formula	space group	case	theory	remark	result
Ge3Si2Ta3Zr10	F-43m	-	ML-DFT (r2SCAN)	-	bulk elastic modulus 137 GPa
Ni(001) on TiC(001) (rock salt structure)	-	-	ML-r²SCAN+rVV10	this method failed a lab check	interface separation energy 3.61 J m-2
ZnGeAs2(110) with a TaSe3(10-1) overlayer	-	-	ML-r²SCAN+rVV10	this method failed a lab check	work of separation per unit area 0.24 J m-2
tin (Sn)	I41/amd	dilute Ru solute	ML-DFT (r2SCAN)	-	solution energy referenced to the solute's elemental chemical potential 0.96 eV
H2O11Te4	C2/m	evaluated at temperature T = 300 K	ML-DFT (r2SCAN)	-	isotopically pure lattice thermal conductivity 2.64 W/mK
GaInS5Sr2	Cmc21	Sr hopping between interstitial positions, ion charge: 1, path: the easiest	ML-r²SCAN on a learned potential's paths	-	migration energy 0.83 eV
MnC4H4O4·4H2O	P-1	-	ML-r²SCAN+U	-	hole mass 14.5 m_e
K10MgSc8GeS20	P2/m	(151) surface	ML-DFT (r2SCAN)	-	VBM depth below vacuum 4.54 eV
Ca2CuO8Rh3	I422	-	ML-DFT (r2SCAN)	-	predicted VBM–CBM gap 0.00 eV
amorphous Si14.7Ta11.3Mg8.2O65.8	-	-	ML-DFT (r2SCAN)	a learned potential made the glass	predicted energy gap including band tails 3.90 eV
Ir3La on HfO2	-	-	ML-DFT (r2SCAN)	a learned potential made the glass; this method failed a lab check	effective work function (EWF) 3.74 eV
CaMgMnO4	Pmc21	-	ML-r²SCAN+U and HSE06	-	static dielectric constant κ 17.0
GeSSe	P-3m1	S vacancy (V_S)	ML-hybrid DFT (HSE06)	further charges may be stable	acceptor ionization energy (0/-1) 0.98 eV
Zn3In5Pt10Rh6	P-42m	-	ML-DFT (r2SCAN)	-	predicted VBM–CBM gap 0.00 eV
amorphous iron-aluminum-boron (45 at.% Fe, 8 at.% Al and 47 at.% B)	-	-	ML-DFT (r2SCAN)	a learned potential made the glass	material density 6.12 g cm⁻³
Hf2O7V2	P1	-	ML-hybrid DFT (HSE06)	-	ε_inf 4.56